Machine-learning estimates, not calculations

At the surrogate HSE06 level, the 1NN complex of Sb at a site normally held by Si with substitutional C on the O site in α-quartz SiO2 in P3221 shows a pair binding energy at total charge -1 of 3.06 eV.